Machine-learning estimates, not calculations

A silicon atom occupying an aluminum lattice site neighboring vanadium in an interstitial position in α-alumina in R-3c, #167 was studied in ML-predicted hybrid DFT (HSE06) (remark: shallow levels aren't counted), where its (+1/0) CTL above the VBM equals 5.84 eV.